A fitted model's guesses for possibly hypothetical materials.

When amorphous Mg-Y-Ta-Si-O (cation ratio Mg:Y:Ta:Si = 44:23:19:14) is calculated with an ML model of a learned potential, the ρ is 4.88 g cm⁻³.